Approximate values from a learned model for possibly hypothetical materials.

ML-HSE06 on a learned potential's paths gives migration of the gold vacancy in monoclinic rubidium gold telluride Rb3AuTe (space group No. 11) (path: the easiest) an Em of 0.91 eV.
ML-r2SCAN+U predicts that Cs3Co2O4 (space group P21/c) has a hole effective mass mh* of 21.0 m0.